Machine-learning estimates for known or invented materials (not first-principles results).

With ML-DFT-r2SCAN, we obtain for the (0001) face of Tl2Br in P63/mmc a work function Φ of 4.08 eV.
Calculations on the (312) face of FePt2 in I4/mcm with ML-DFT-r2SCAN yield a work function Φ of 4.95 eV.